A fitted model's guesses for materials that may not exist (not first-principles results)

Within ML-r2SCAN+rVV10, Mg3Cd3Po2Te4 (P1) is found to have an energy of formation of -0.68 eV per atom.